formula, symmetry, functional, spectral reflectance R(λ) at 650 nm [%]
VMnC2, P63/mmc, ML-r²SCAN, 54.5
ScAg2Al, Cmcm, ML-r²SCAN, 56.9
CaNi4C, Pbcm, ML-r²SCAN, 56.8
Sr2Rh3AuGe4, P-4m2, ML-r²SCAN, 64.2
Sr5Ni6Sn3P3Rh2, Cmce, ML-r²SCAN, 51.3
Ca3LaSi2As8Pd2, P2/m, ML-r²SCAN, 41.4
Y8Bi3SbTe4, R-3m, ML-r²SCAN+rVV10, 27.2
Al2Cu6Sn4Au3, C2/m, ML-r²SCAN, 71.9
Cu9Zn2In, P4/mmm, ML-r²SCAN, 89.3
Sc3Pd2Zn3, P-62m, ML-r²SCAN, 62.8
Sc2Mg2Pt, I4/mmm, ML-r²SCAN, 64.6
Th2Sb6OsRu, Pbcm, ML-r²SCAN, 49.7
Zn2Pd5Au4, I4_1/amd, ML-r²SCAN, 62.6
YIn5, I4/mmm, ML-r²SCAN, 78.5
TlNb6Se8, P-3, ML-r²SCAN, 44.4
Ti4Ni2Al5, P2/m, ML-r²SCAN, 56.4